Calculated results with some random noise added

Calculations on a complex of a single O atom replacing C and Mg occupying one C site at nearest-neighbour separation in cubic diamond (C) with approximate HSE06 yield a transition level above valence band (0/-1) of 2.11 eV.
With approximate HSE06, we obtain for Be replacing a B atom next to a V_B vacancy in zinc-blende BAs a charge transition level (-1/-2) below the conduction band minimum of 0.58 eV.
Calculations on interstitial vanadium diffusion in β-Ga2O3 (space group No. 12) (q=+3, unpaired electrons: 2) with approximate r2SCAN meta-GGA (remark: In r2SCAN a form with the displaced host atom further from the guest, or the host further rearranged, lies up to 0.2 eV below the lowest compact form) yield a barrier to migration in the [0 0 1] direction of 0.96 eV.
With approximate HSE06, we obtain for B occupying one Mg site adjacent to a single Mg vacancy in B1 MgO a charge transition level (+1/0) below the conduction band minimum of 6.07 eV.
With approximate HSE06, we obtain for the first-neighbour pair formed by an interstitial Cu atom and substitutional N on the O site in α-Al2O3 (space group R-3c) a +2/+1 level relative to the VBM of 1.47 eV.
Calculations on Sc on the Hf site next to W substituting for Hf in monoclinic HfO2 (space group P21/c) with approximate HSE06 yield a pair binding energy (Sc_Hf(-1) + W_Hf(0) → Sc_Hf–W_Hf(-1)) of 0.17 eV.
Calculations on a complex of N replacing an O atom and a W_Hf substitution in HfZrO4 (space group Pc) (an ordered alloy) with approximate HSE06 (remark: the host may rearrange around N_O–W_Hf(+7); N_O–W_Hf(+7) may not be converged; N_O–W_Hf(+5) may not be converged; a level of N_O–W_Hf may be missing) yield a charge transition level (+7/+5) below the conduction band minimum of 4.75 eV.
With approximate HSE06, we obtain for the Ge vacancy in the first coordination shell of the Ge monovacancy in zinc-blende SiGe (space group F-43m) (an ordered alloy) (remark: v_Ge–v_Ge(0) can rearrange into a lower defect; v_Ge(0) can rearrange into a lower defect) a binding energy, neutral complex from neutral partners of 1.69 eV.
Calculations on In on Si's site next to interstitial Cu in diamond cubic Si (space group Fd-3m) with approximate HSE06 (remark: at or just beyond a band edge in HSE06) yield a transition level for +1/0 relative to the VBM of 0.05 eV.
With approximate HSE06, we obtain for the Al_Ti substitutional defect adjacent to the Sc_Ti substitutional defect in tetragonal SrTiO3 (remark: sensitive to the host's soft mode; the perfect host can distort, which the reference lacks; the host may rearrange around Al_Ti–Sc_Ti(0)) a 0/-2 charge-state transition energy above the VBM of 1.22 eV.
Calculations on Mg on Al's site next to Mg on Al's site in wurtzite AlN (space group P63mc) with approximate HSE06 yield a fixed-charge binding energy for Mg_Al(0) + Mg_Al(0) + h⁺ → Mg_Al–Mg_Al(+1) of 0.78 eV.
Calculations on Al on interstitial sites in charge state +3 in InGaZnO4 (space group P2/m) (ordered crystalline) with approximate r2SCAN (remark: r2SCAN's barrier changed by +0.46 eV from the smaller supercell to the larger, so it may not be converged in the cell's size; In r2SCAN a form with the displaced host atom further from the guest, or the host further rearranged, lies up to 0.2 eV below the lowest compact form) yield a diffusion barrier (along [0 1 0]) of 1.73 eV.
With approximate HSE06, we obtain for titanium on the zirconium site next to an yttrium atom occupying a zirconium site in monoclinic ZrO2 an energy of the 0/-1 transition below the conduction band bottom of 4.48 eV.
With approximate HSE06, we obtain for a Si_Ge substitution beside a nitrogen atom occupying an oxygen site in quartz-type GeO2 a thermodynamic charge transition level (+1/0) from the valence band of 1.13 eV.
With approximate HSE06, we obtain for the nearest-neighbour configuration of the O_N substitutional defect and substitutional Sn on the Ga site in hexagonal GaN a binding energy for all-neutral constituents of 0.67 eV.
Calculations on S_O with a neighbouring V_O carrying total charge +2 in La2O3 (hexagonal) with approximate r2SCAN yield a migration energy (within the (0 0 1) plane) of 1.45 eV.
Calculations on a complex of sulfur substituting for carbon and an extra, interstitial oxygen atom in 4H-SiC with approximate HSE06 yield an equilibrium binding energy at the conduction band's bottom of 1.08 eV.
With approximate HSE06, we obtain for Hf substituting for Si paired with S on the O site in alpha-quartz SiO2 (space group P3221) (remark: the host may rearrange around Hf_Si–S_O(+2); S_O(+2) may not be converged; the host may rearrange around S_O(+2)) an energy gain upon Hf_Si(0) + S_O(+2) → Hf_Si–S_O(+2) of 1.65 eV.
Calculations on P in interstitial configuration [+1] in ZnSe (zinc-blende) with approximate r2SCAN yield a migration barrier (in all three dimensions) of 0.89 eV.
Calculations on mobile interstitial As carrying total charge -1 in CaF2 (fluorite-type) with approximate r2SCAN yield an energy barrier for diffusion (excluding formation) (within the (1 1 1) plane) of 0.31 eV.
With approximate HSE06, we obtain for Zr on Sc's site next to a vacancy of O in cubic Sc2O3 a transition level above valence band (-1/-2) of 5.3 eV.
With approximate HSE06, we obtain for a complex of substitutional Al on the Si site and Mg at a site normally held by Si at nearest-neighbour separation in beta-Si3N4 (space group P63/m) a transition level below conduction band (-1/-2) of 3.81 eV.
With approximate HSE06, we obtain for a N_S substitution paired with a missing S atom in bulk 2H-WS2 (remark: N_S–v_S(-2) has its parts in two layers) a binding energy (positive if they attract) (N_S(-1) + v_S(-1) → N_S–v_S(-2)) of 0.13 eV.
With approximate r2SCAN, we obtain for interstitial Al diffusion in TiO2 (space group I41/amd) (anatase, charge +3) a long-range migration barrier (in all three dimensions) of 0.94 eV.
With approximate HSE06, we obtain for substitutional Sn on the Ge sublattice diffusing with a Ge vacancy with charge -1 in germanium (unpaired electrons: 1) (remark: At the lowest form or the saddle a carrier is only weakly bound, and spreads over much of the supercell; The program warned of excitonic_instability at the lowest form or on the highest hop, so an electronic state may not be the lowest) a rate-limiting migration barrier (in all three dimensions) of 1 eV.
With approximate HSE06, we obtain for interstitial Cl atoms [-1] in ZnS (space group F-43m) (zinc-blende) a diffusion barrier (in all three dimensions) of 0.19 eV.
With approximate r2SCAN, we obtain for the +1 state of Cl(O) diffusing via V(O) in SnO2 (rutile) (remark: The lowest form has the vacancy as far from the guest as the definition allows, so they may repel, and be kept together only by the definition) a kinetic barrier to long-range diffusion (along [0 0 1]) of 3.89 eV.
Calculations on a complex of an Al_Si substitution and a V_O vacancy in HfSiO4 (space group I41/amd) with approximate HSE06 yield a transition level below conduction band (+1/0) of 3.75 eV.